Approximate values from a learned model for possibly hypothetical materials (not calculations).

Compound  Symmetry  Theory  Electronic permittivity
ThSe₃  P2₁/m, no. 11  ML-r2SCAN and r2SCAN+rVV10  6.59
KNbO2F2  Cm  ML-r2SCAN meta-GGA  3.16